# A fitted model's guesses for known or invented materials (not simulated directly)

Compound  Space group  Case  Functional  Remark  Result
TlNdCd2F8  I422  -  ML-r²SCAN+U  -  effective mass (holes) 3.18 mₑ
Tl2Cr3O12  Pbcn  -  ML-r²SCAN  -  conduction-band effective mass 3.2 mₑ
LaZrP  P63/mmc  (10-10) surface  ML-r²SCAN  -  CO adsorption energy (r2SCAN) -2.96 eV
BaFe2GeSe6  P-1  Si on Fe's site  ML-HSE  further charges may be stable  E(+/0) - E_VBM 1.32 eV